Task: estimate the ML-r²SCAN+rVV10 result for amorphous Ti17Te43Ge40 (remark: a learned potential made the glass).
Answer: mass density (ρ) 5.31 g/cm³

Q: What does ML-r²SCAN give for the Ba2LaRuV4O15 (100) surface [P4/mbm]?
A: The specific surface energy is 0.65 J m-2.